Machine-learning estimates, not calculations

At the ML-HSE level, a defect pair of interstitial vanadium and substitutional Be on the Hf site in baddeleyite-type HfO$_2$ shows a pair binding energy (energy released on pairing) for Fermi level at the host's own trapped hole's level of 1.19 eV.